Neural-network predictions:

ML-r²SCANh run on In5 S8 Tl1 in Cm finished: predicted electronic band gap = 2.69 eV
ML-r2SCAN meta-GGA run on Fe1 Si1 Zr2 in Amm2, (100) slab finished: work function = 3.31 eV
ML-r²SCAN with hybrid band edges run on film of a-Ho0.9Hf0.1O1.55 on 1L MoTe2 (remark: a learned potential made the glass; this method failed a lab check; 4f levels left out) finished: conduction band step from MoTe2 to Ho0.9Hf0.1O1.55 = 2.70 eV
ML-HSE06 hybrid DFT run on MgSiNP in Cc, P vacancy (remark: further charges may be stable) finished: (+/0) CTL above the VBM = 1.71 eV
ML-r2SCAN meta-GGA run on Ba1 O7 Te3 in P21/c finished: formation energy from the elements = -1.57 eV atom⁻¹
ML-r²SCAN+rVV10 run on C2H5NS in I41/amd finished: predicted electronic band gap = 3.31 eV
ML-r2SCAN meta-GGA run on a-ZrO2 with an Os3Pt overlayer (remark: a learned potential made the glass; this method failed a lab check) finished: effective work function = 4.66 eV
ML-r²SCAN+rVV10 run on a-(ZnO)0.628(Ga2O3)0.224(Al2O3)0.058(MgO)0.09 (remark: a learned potential made the glass) finished: density (d) = 4.97 g/cm^3
ML-r²SCAN+rVV10 run on V(110) on a MoSi-terminated Mo5Si3(110) (W5Si3 structure) substrate (remark: this method failed a lab check) finished: separation work = 5.01 J m-2
ML-r²SCAN0 run on B2 Ba2 O6 Sr1 in C2/c finished: clamped-ion dielectric permittivity ε(∞) = 2.85
ML-r2SCAN meta-GGA run on ZnSiAs2 in I-42d, (110) surface finished: γ_surf = 0.76 J m-2
ML-r2SCAN meta-GGA run on Ga5 Sr3 in Cmcm, (010) slab finished: work function = 2.48 eV
ML-HSE06 on a learned potential's paths run on Ba1 Hf1 O9 Si3 in P-6c2, Ba vacancy diffusion, ion charge: 2, path: the easiest finished: Em = 1.61 eV
ML-r2SCAN meta-GGA run on Mg2 Rh2 Sr1 in P4/mbm finished: bulk modulus K = 74 GPa
ML-r²SCAN+rVV10 run on Be1 Cs2 Sn1 Te4 in Fddd, 300 K finished: lattice thermal conductivity κl in the absence of isotopic disorder = 0.42 W/mK
ML-r2SCAN meta-GGA run on Sc5Zr2C13 in Pm finished: shear modulus of elasticity = 90 GPa
ML-r2SCAN meta-GGA run on Pd5PtAu6 in Immm finished: predicted electronic band gap = 0.00 eV
ML-r²SCAN+rVV10 run on Tl(0001) on a LaInO3(010) (orthorhombic perovskite structure) substrate (remark: this method failed a lab check) finished: separation work = 1.64 J m-2
an ML model of a dielectric-dependent hybrid with spin–orbit coupling run on Ba0.5Ca0.5TiO3/AgNb0.75Sb0.25O3 on YSc0.25In0.75O3(001) (remark: this method failed a lab check) finished: valence band step from AgNb0.75Sb0.25O3 to Ba0.5Ca0.5TiO3 = -0.31 eV
ML-r²SCAN with hybrid band edges run on amorphous Si0.5Ti0.5O1.45N0.36 on monolayer WSe2 (remark: a learned potential made the glass; this method failed a lab check) finished: conduction band step from WSe2 to Si0.5Ti0.5O1.45N0.36 = 0.22 eV
ML-HSE06+D3 run on C28H2O10Sc28Mn4 in P-1 finished: predicted electronic band gap = 0.16 eV
ML-r²SCAN with HSE06's shift run on a-In4Ge32Se64 (remark: a learned potential made the glass; this method failed a lab check) finished: predicted optical band gap (Tauc) = 1.45 eV
ML-HSE06 with spin–orbit coupling run on junction between GaAsP (37.5% P) and SiSn (12.5% Sn), pseudomorphic on GaAs(110) (remark: this method failed a lab check) finished: conduction band step from GaAs0.625P0.375 to Si0.875Sn0.125 = -0.41 eV
ML-r²SCAN+rVV10 run on 2L-SnF4 (remark: this method failed a lab check) finished: work of adhesion (Wad) = 0.472 J m-2
ML-r2SCAN meta-GGA run on Cu5H10C5O6 in Pc, 300 K finished: lattice thermal conductivity κl in the absence of isotopic disorder = 0.94 W/mK
ML-HSE06 hybrid DFT run on Ba1 N4 Ta2 in Pnma finished: formation energy from the elements = -1.12 eV atom⁻¹
ML-DFT (PBEsol) run on Al1 Ni2 in P-3m1 finished: resistivity ρ at 300 K = 6.6 μΩ cm
ML-HSE06 with spin–orbit coupling run on junction between SiGe (12.5% Ge) and GeSn (3.125% Sn), pseudomorphic on Si(001) (remark: this method failed a lab check) finished: valence band step from Ge0.96875Sn0.03125 to Si0.875Ge0.125 = -1.00 eV
ML-r²SCAN+rVV10 with HSE06 band edges run on SrMg2N2(0001) [P-3m1]/GaGeTe(0001) [R-3m] interface finished: valence band step from GaGeTe to SrMg2N2 = 0.23 eV
an ML model of a dielectric-dependent hybrid with spin–orbit coupling run on junction between β-Al0.25In0.5Ga1.25O3 and β-Al0.75In0.5Ga0.75O3, pseudomorphic on β-AlGaO3(−201) (remark: this method failed a lab check) finished: valence band step from β-Al0.75In0.5Ga0.75O3 to β-Al0.25In0.5Ga1.25O3 = 0.09 eV
ML-r²SCAN+rVV10 with HSE06 band edges run on FeSe2(101) [Pnnm]/CdS(110) [F-43m] interface finished: valence band step from CdS to FeSe2 = 1.05 eV
ML-r2SCAN meta-GGA run on Mg3 O8 Sb2 in P21/c finished: formation energy from the elements = -2.17 eV atom⁻¹